Predictions of a model fitted to DFT for materials that may not exist (not first-principles results):

With ML-r²SCAN, we obtain for CdAg4HgGe2Te8 [No. 3] a r2SCAN-BTE orientationally averaged lattice thermal conductivity at 300 K in the isotopically pure limit of 0.48 W/m·K.
With ML-r²SCAN, we obtain for YAg3OCl4 [No. 129] a r2SCAN-BTE orientationally averaged lattice thermal conductivity at 300 K in the isotopically pure limit of 0.61 W/m·K.
With ML-r2SCAN+rVV10, we obtain for Rb2NpS3 [No. 12] (temperature: 300) a r2SCAN-BTE orientationally averaged lattice thermal conductivity at 300 K in the isotopically pure limit of 2.19 W/m·K.
With ML-r²SCAN, we obtain for Li2MgSiO4 [No. 14] (temperature: 300) a r2SCAN-BTE orientationally averaged lattice thermal conductivity at 300 K in the isotopically pure limit of 11.0 W/m·K.
With ML-r²SCAN, we obtain for Tm2O2Te [No. 139] (T = 300 K) an isotopically pure lattice thermal conductivity of 5.6 W/m·K.
Calculations on K2ZnGe2Se6 [No. 20] (T = 300 K) with ML-r²SCAN yield an isotopically pure lattice thermal conductivity of 0.53 W/m·K.
With ML-r²SCAN, we obtain for Hf3GeO8 [I-42m] (at 300 K) an isotopically pure lattice thermal conductivity of 4.1 W/m·K.
With ML-r²SCAN, we obtain for PtPb6Fe2O9 [Fm-3m] (at 300 K) an isotopically pure lattice thermal conductivity of 1.63 W/m·K.
With ML-r2SCAN+U, we obtain for ZrSc2Co2SiO10 [No. 14] (T = 300 K) an isotopically pure lattice thermal conductivity of 5.0 W/m·K.
Calculations on RhSn11Ge3SbO32 [No. 42] with ML-r²SCAN yield a r2SCAN-BTE orientationally averaged lattice thermal conductivity at 300 K in the isotopically pure limit of 19.4 W/m·K.
With ML-r2SCAN+rVV10, we obtain for ErZn2Fe3O8 [No. 227] a r2SCAN-BTE orientationally averaged lattice thermal conductivity at 300 K in the isotopically pure limit of 11.3 W/m·K.
With ML-r²SCAN, we obtain for Mg2CrTaO6 [P21/m] (at 300 K) an isotopically pure lattice thermal conductivity of 5.9 W/m·K.